Surrogate-model predictions

* R-3m B (11-20) with a P21/c Ba3As14 (010) overlayer: ML-estimated r2SCAN+rVV10 separation work 1.46 J/m^2
* P63/mcm Hf5Ge3 (10-11) with a Pm-3m MgAu (111) overlayer: ML-estimated r2SCAN+rVV10 separation work 2.8 J/m^2
* P63/mmc BN (0001) with a P63/mcm Ta5N6 (0001) overlayer: ML-estimated r2SCAN+rVV10 (remark: this method failed a lab check: work of separation) separation work 1.05 J/m^2
* P63/mmc Ta2AlC (0001) with a Fm-3m NiSi2 (110) overlayer: ML-estimated r2SCAN+rVV10 separation work 4.33 J/m^2
* Pnnm RuAs2 (010) with a P42/n Nb3Si (110) overlayer: ML-estimated r2SCAN+rVV10 (remark: this method failed a lab check: work of separation) separation work 3.88 J/m^2
* R-3m B6O (10-11) with a Fm-3m LiBr (100) overlayer: ML-estimated r2SCAN+rVV10 separation work 0.93 J/m^2
* P4/mmm FePt (001) with a Pnnm CrB4 (100) overlayer: ML-estimated r2SCAN+rVV10 separation work 6.66 J/m^2
* Pn-3m Cu2O (111) with a P3121 IrGe4 (0001) overlayer: ML-estimated r2SCAN+rVV10 (remark: this method failed a lab check: work of separation) separation work 1.78 J/m^2
* Fd-3m C (111) with a P213 RhSi (111) overlayer: ML-estimated r2SCAN+rVV10 (remark: this method failed a lab check: work of separation) separation work 4.53 J/m^2
* Fm-3m ScS(100) on I4/mmm Mn3Ga(001): ML-estimated r2SCAN+rVV10 separation work 2.15 J/m^2
* Pnma YF3 (010) with a Fd-3m LiZn (110) overlayer: ML-estimated r2SCAN+rVV10 (remark: this method failed a lab check: work of separation) separation work 0.71 J/m^2
* Cmc21 Bi2GeO5 (110) with a Fd-3m LaRu2 (100) overlayer: ML-estimated r2SCAN+rVV10 (remark: this method failed a lab check: work of separation) separation work 2.92 J/m^2
* P2/c GdTaO4 (001) with an I4/mcm Cr5B3 (101) overlayer: ML-estimated r2SCAN+rVV10 (remark: this method failed a lab check: work of separation) separation work 2.27 J/m^2
* Ibam Ti6Ge5(011) on Cmce Ga(001): ML-estimated r2SCAN+rVV10 separation work 2.49 J/m^2
* Pm-3m PrMg(111) on P42/mnm TaO2(101): ML-estimated r2SCAN+rVV10 separation work 2.39 J/m^2
* P63/mmc Cd(0001) on P63mc AlN(11-20): ML-estimated r2SCAN+rVV10 (remark: this method failed a lab check: work of separation) separation work 0.84 J/m^2